1. Sc3GaO6 [P2], hydrogen at an interstitial site: ML-DD-RSH-CAM (remark: further charges may be stable) acceptor ionization energy (−/0) 5.5 eV
2. LiCdInP2 [P-4m2], silver on the phosphorus site: ML-r²SCAN with HSE06 band edges (remark: further charges may be stable) acceptor ionization energy (−/0) 0.8 eV
3. orthorhombic AgGaS2, magnesium on the gallium site: ML-r²SCAN with HSE06 band edges (remark: further charges may be stable) acceptor ionization energy (−/0) 0.2 eV
4. ScGa7N8 [Cm], Mg on Ga's site: ML-r²SCAN with HSE06 band edges (remark: further charges may be stable) acceptor ionization energy (−/0) 0.5 eV
5. Cs3B7O12 [R3m], nitrogen on the oxygen site: ML-r²SCAN with HSE06 band edges (remark: further charges may be stable) acceptor ionization energy (−/0) 2.8 eV
6. Y3GaS6 [Cmc21], Mg on Ga's site: ML-r²SCAN with HSE06 band edges (remark: further charges may be stable) acceptor ionization energy (−/0) 0.4 eV
7. Ag2Al2Te3O [C2], Ag vacancy: ML-r²SCAN+rVV10 with HSE06 band edges (remark: further charges may be stable) acceptor ionization energy (−/0) 0.1 eV
8. Bi2S3 [Pnma], tin on the bismuth site: ML-r²SCAN+rVV10 with HSE06 band edges (remark: further charges may be stable) acceptor ionization energy (−/0) 0.8 eV
9. PbTi3O8 [Immm], N on O's site: ML-r²SCAN with HSE06 band edges (remark: further charges may be stable) acceptor ionization energy (−/0) 1.4 eV
10. Lu3YO6 [R-3], missing oxygen atom: ML-DFT-HSE06 (remark: further charges may be stable) acceptor ionization energy (−/0) 5.7 eV
11. beta-RbNdMo2O8, hydrogen at an interstitial site: ML-r²SCAN with HSE06 band edges (remark: further charges may be stable; 4f levels left out) acceptor ionization energy (−/0) 4.7 eV
12. In2O3 [R-3c], magnesium on the indium site: ML-DFT-HSE06 (remark: further charges may be stable) acceptor ionization energy (−/0) 0.7 eV
13. Ca2Sn3Se4S4 [C2/m], As on Se's site: ML-r²SCAN+rVV10 with HSE06 band edges (remark: further charges may be stable) acceptor ionization energy (−/0) 0.9 eV
14. WS2 [R3m], fluorine on the sulfur site: ML-DFT-HSE06 (remark: further charges may be stable) acceptor ionization energy (−/0) 1.4 eV
15. MgO [P63mc], lithium on the magnesium site: ML-DFT-HSE06 (remark: further charges may be stable) acceptor ionization energy (−/0) 1.0 eV
16. InGeSe [R-3m], arsenic on the selenium site: ML-r²SCAN+rVV10 with HSE06 band edges (remark: further charges may be stable) acceptor ionization energy (−/0) 0.0 eV
17. ZnAl2S4 [Fd-3m], sulfur self-interstitial: ML-DD-RSH-CAM (remark: further charges may be stable) acceptor ionization energy (−/0) 3.1 eV
18. BeCN2 [I-42d], lithium on the beryllium site: ML-r²SCAN with HSE06 band edges (remark: further charges may be stable) acceptor ionization energy (−/0) 1.3 eV
19. Ca3Si8P14 [P21/c], germanium on the phosphorus site: ML-r²SCAN with HSE06 band edges (remark: further charges may be stable) acceptor ionization energy (−/0) 0.2 eV
20. TiMn2O4 [P42/mbc], vanadium on the titanium site: ML-r²SCAN with HSE06 band edges (remark: further charges may be stable) acceptor ionization energy (−/0) 1.6 eV
21. TmAl3C3 [P63/mmc], phosphorus on the carbon site: ML-r²SCAN with HSE06 band edges (remark: further charges may be stable; 4f levels left out) acceptor ionization energy (−/0) 1.0 eV
22. Ag2NiGeO4 [I-4], antisite silver on the nickel sublattice: ML-DD-RSH-CAM (remark: further charges may be stable) acceptor ionization energy (−/0) 1.9 eV
23. Ta2O5 [C2/c], Cr on Ta's site: ML-r²SCAN with HSE06 band edges (remark: further charges may be stable) acceptor ionization energy (−/0) 2.0 eV
24. KAsF6 [R-3m], O on As's site: ML-r²SCAN with HSE06 band edges (remark: further charges may be stable) acceptor ionization energy (−/0) 4.5 eV